Mn2Nb2In7N2 (P42) by ML-r2SCAN, from the Fermi surface -> mean plasma frequency 2.83 eV
tetragonal Cu2HgSiTe4(110) on trigonal HfS2(0001) by ML-r2SCAN+rVV10 with HSE06 band edges -> valence offset (film less substrate) 1.41 eV
Y12Bi3PaO28 (C2/m) by ML-r²SCAN -> bulk modulus 152 GPa
CuSc2AlO6 (Ibca) by ML-r2SCAN+U -> estimated band gap 1.04 eV
Sr2As2S6 (P21/c), sulfur monovacancy by ML-HSE (remark: further charges may be stable) -> transition level above valence band (+1/0) 0.52 eV
CaSnTe2 (P4/mmm), neutral tellurium monovacancy, Te-rich by ML-r²SCAN -> formation energy 2.84 eV
K2Sc4GaAg3S2O8 (Cmcm) by ML-r2SCAN+rVV10, without spin-orbit coupling, over all directions -> electron effective mass 0.64 m_e
monolayer HfSe2 on NbS2 by ML-r2SCAN+rVV10 with HSE06 band edges (remark: this method failed a lab check) -> electron barrier 1.19 eV